Calculated results with some random noise added

m-HfO2, nearest-neighbor pair of an extra, interstitial Cu atom and La at a Hf site
functional: approximate HSE06
charge-conserving binding energy for La_Hf(-1) + Cu_i(+1) → La_Hf–Cu_i(0): 0.28 eV

monoclinic ZrO2, one Ga atom in place of a host Zr atom directly beside the Hf-on-Zr substitution
functional: approximate HSE06
binding energy for all-neutral constituents: -0.1 eV